Predictions of a model fitted to DFT for known or invented materials (not calculations).

When NbFeSb(100)/SiO2(001) (I-42d) is calculated with ML-r²SCAN+rVV10 with HSE06 band edges, the conduction offset (film less substrate) is -2.52 eV.
We ran ML-r²SCAN+rVV10 with HSE06 band edges on NaBr(100)/rhombohedral GeTe(11-20) and found that its conduction offset (film less substrate) is 2.31 eV.
We ran ML-r²SCAN+rVV10 with HSE06 band edges on AlN(10-10)/AlAs(110) and found that its conduction offset (film less substrate) is 1.67 eV.
We ran ML-r²SCAN+rVV10 with HSE06 band edges on Bi2Te3(0001)/TaON(100) and found that its conduction offset (film less substrate) is -0.72 eV.
We ran ML-r²SCAN+rVV10 with HSE06 band edges on GeSe(100)/AlInP2(001) [zincblende (100)], fit 3 and found that its conduction offset (film less substrate) is -0.64 eV.
When Li2O(111)/InP(110) is calculated with ML-r²SCAN+rVV10 with HSE06 band edges, the conduction offset (film less substrate) is 4.31 eV.
When Bi2GeO5(100)/Bi2Te3(0001) is calculated with ML-r²SCAN+rVV10 with HSE06 band edges, the conduction offset (film less substrate) is 0.94 eV.
When P42/nmc HfO2(101) on P-3m1 CaMg2Bi2(10-11) is calculated with ML-r²SCAN+rVV10 with HSE06 band edges, the conduction offset (film less substrate) is 0.75 eV.